Rough figures, taken from calculations and perturbed at random

4H-SiC, C self-interstitial by approximate HSE → donor level (+1/0) above E_v 1.44 eV
monoclinic HfO2, complex formed by a C-for-O substitution and a C-for-O substitution by approximate HSE (remark: a level of C_O–C_O may be missing) → binding energy for C_O^-1 + C_O^-1 → (C_O-C_O)^-2 (isolated defects minus complex) 2.64 eV
theta-Al2O3 (C2/m), Ga on Al's site next to a vacancy of Al by approximate HSE (remark: Ga_Al–v_Al(-3) may not be converged) → triple acceptor level (-2/-3) above E_v 2.51 eV
m-ZrO2, complex formed by a Ge-for-Zr substitution and a Sc-for-Zr substitution by approximate HSE → binding energy for E_F at midgap (isolated defects minus complex) 0.07 eV
α-quartz SiO2, complex formed by a Mg-for-Si substitution and a N-for-O substitution by approximate HSE (remark: Mg_Si–N_O(-3) may not be converged; Mg_Si–N_O can rearrange into a lower defect) → triple acceptor level (-2/-3) above E_v 5.85 eV
GaAs, complex formed by a Si-for-As substitution and a Te-for-As substitution by approximate HSE → binding energy for neutral pair from neutral constituents (isolated defects minus complex) 1.83 eV
GaN, complex formed by a Li-for-Ga substitution and F in an interstitial position by approximate HSE (remark: Li_Ga–F_i(+1) can rearrange into a lower defect; Li_Ga–F_i(0) can rearrange into a lower defect; Li_Ga–F_i can rearrange into a lower defect) → donor level (+1/0) above E_v 0.46 eV
Si, complex formed by an Al substitutional and a Zn substitutional by approximate HSE → binding energy for Al_Si^-1 + Zn_Si^+1 → (Al_Si-Zn_Si)^0 (isolated defects minus complex) 1.57 eV